Values estimated by a neural network for real and hypothetical materials

Fe(110) on BeO(10−10) (wurtzite structure) / ML-r²SCAN+rVV10 with HSE06 band edges / φBn 5.09 eV
Mo(110)/antifluorite-structured Li₂O(110) interface / ML-r²SCAN+rVV10 with HSE06 band edges / φBn 2.91 eV
Li(110) on HfGeO4(001) (scheelite structure) / ML-r²SCAN+rVV10 with HSE06 band edges / φBn 1.33 eV
Ti(0001)/ZrO₂(001) (tetragonal zirconia type) interface / ML-r²SCAN+rVV10 with HSE06 band edges / φBn 0.93 eV
Au(111)/X2 oxyorthosilicate-structured Y₂SiO₅(001) interface / ML-r²SCAN+rVV10 with HSE06 band edges / φBn 4.23 eV
Sr(111)/wurtzite-structured ZnO(101̄0) interface / ML-r²SCAN+rVV10 with HSE06 band edges / φBn -0.45 eV
TiAl(101)/HfO₂(100) (polar orthorhombic hafnia type) interface / ML-r²SCAN+rVV10 with HSE06 band edges / φBn 1.59 eV
Ce(001)/Al₂O₃(011̄2) (corundum type) interface / ML-r²SCAN+rVV10 with HSE06 band edges / φBn 3.10 eV
CuZn(110) on Y2SiO5(001) (X2 oxyorthosilicate structure) / ML-r²SCAN+rVV10 with HSE06 band edges / φBn 3.22 eV
Cu(001)/β-NaFeO2-structured MgSiN₂(100) interface / ML-r²SCAN+rVV10 with HSE06 band edges / φBn 3.26 eV
Au(001)/rock salt-structured NaF(110) interface / ML-r²SCAN+rVV10 with HSE06 band edges / φBn 4.48 eV
Sn(100) on NaTaO3(001) (orthorhombic perovskite structure) / ML-r²SCAN+rVV10 with HSE06 band edges / φBn 0.07 eV